ML estimates for real and hypothetical materials:

C3H14F5Ba in P-1 by ML-r2SCAN+rVV10 => hole effective mass 12.6 m_0
Ga3CoAs8Ir5Rh15 in P1 by ML-r2SCAN => plasma frequency ω_p 2.14 eV
Zr5Si3/c-BN(001) Schottky junction by ML-r2SCAN => interfacial energy 3.40 J/m2
RuAl(110)/KMgF3(110) (cubic perovskite type) interface by ML-r2SCAN+rVV10 with HSE06 band edges => n-type barrier height 3.31 eV
amorphous Ga42As16S42 by ML-r2SCAN+D3 (remark: a learned potential made the glass) => ΔE_f -0.58 eV per atom
PSe7 in No. 62 by ML-r2SCAN+rVV10 => elastic shear modulus 6.5 GPa
TaB/4H-SiC(0001) Schottky junction by ML-r2SCAN => interfacial energy 2.98 J/m2
SiO2 covered by Cr3Zr by ML-r2SCAN (remark: a learned potential made the glass; this method failed a lab check) => gate electrode EWF 3.73 eV
CsIn(NH2)4 in No. 85 by ML-r2SCAN and r2SCAN+rVV10 => high-frequency relative permittivity 2.89
Ba2MgCdO4 in No. 63, substitutional P impurity at the O site (P_O) by ML-r2SCAN with HSE06 band edges (remark: further charges may be stable) => (0/-) level relative to the valence band maximum 2.32 eV
LaB6/β-Ga2O3(-201) Schottky junction by ML-r2SCAN => interfacial energy -1.67 J/m2
In0.125Al0.875As0.9375Sb0.0625/InAs heterojunction (substrate: InAs0.625P0.375(001)) by ML-HSE06 with spin–orbit coupling (remark: this method failed a lab check) => valence-band edge of In0.125Al0.875As0.9375Sb0.0625 above that of InAs -0.20 eV
CuNbF6 in R-3 by ML-HSE06 => high-frequency relative permittivity 4.01
Al2O3 covered by crystalline AlTa, interfacial oxygen 4.5 nm⁻² by ML-r2SCAN (remark: a learned potential made the glass; this method failed a lab check) => gate electrode EWF 3.88 eV
Na4LaCe3S8 in No. 166, Na-on-La antisite defect (Na_La) by ML-r2SCAN+rVV10 with HSE06 band edges (remark: further charges may be stable) => (+/0) level relative to the valence band maximum 0.60 eV
RaLi2In2Te2As2 in P1 by ML-r2SCAN (remark: without LO-TO splitting) => ω_max(Γ) 329 cm-1
YSc4 in No. 139 by ML-r2SCAN => predicted electronic band gap 0.00 eV
PtSi3As2 in P1, O on As's site by ML-HSE06 (remark: further charges may be stable) => (0/-) level relative to the valence band maximum 0.64 eV
WSeO in P-6m2, W vacancy by ML-HSE06 (remark: further charges may be stable) => (+/0) level relative to the valence band maximum 0.40 eV
YInSe2 in No. 166 by ML-r2SCAN => bulk modulus B 39.5 GPa
monolayer α-In2Se3 (tetrahedral In down) on Rh(100) by ML-r2SCAN+rVV10 => unrelaxed W_sep 3.16 J/m2
Hf11Sb10 in I4/mmm by ML-r2SCAN+rVV10 => predicted electronic band gap 0.00 eV
InGeAsO in No. 26 by ML-HSE06 => predicted electronic band gap 0.37 eV
Ra2ZnSbN in No. 11 by ML-r2SCAN and r2SCAN+rVV10 => static dielectric constant ε_0 20.3
MgTa2O6 in No. 7, missing O atom (v_O), in the growth that favours it most by ML-r2SCAN with HSE06 band edges (remark: further charges may be stable) => E_form (E_F at midgap) -1.21 eV
Pd3Sn(100) on TiGe2(111) by ML-r2SCAN+rVV10 (remark: this method failed a lab check) => interface separation energy 3.43 J/m2
Sc6RuRh in I4/mmm by ML-r2SCAN => plasma frequency ω_p 2.53 eV
CsZr10O4N8 in No. 10 by ML-r2SCAN+rVV10 => bulk modulus B 128 GPa
NaSr3OsO6 in No. 46, neutral missing O atom (v_O), O-rich by ML-r2SCAN => defect formation enthalpy ΔH_f 4.58 eV
Sb(0001)/Ni2Si(101) (Co2Si type) interface by ML-r2SCAN+rVV10 (remark: this method failed a lab check) => work of interfacial separation per unit area 1.44 J/m2
weberite-type Ho3TaO7 by ML-GW (G0W0@r2SCAN) (remark: 4f levels left out) => predicted electronic band gap 5.72 eV
AlSb/AlxGa1−xSb (x = 0.875) heterojunction (substrate: GaSb(001)) by ML-HSE06 with spin–orbit coupling (remark: this method failed a lab check) => valence-band edge of AlSb above that of Al0.875Ga0.125Sb -0.06 eV